{"formula": "Fm-3m NaCl(100) on Fm-3m SrS(100)", "xc": "ML-r2SCAN+rVV10", "remark": "this method failed a lab check", "interface separation energy [J/m²]": 0.41}